formula; space group; theory; predicted bandgap energy [eV]
AlSeO₃; P2/c, #13; ML-r²SCAN+rVV10; 2.46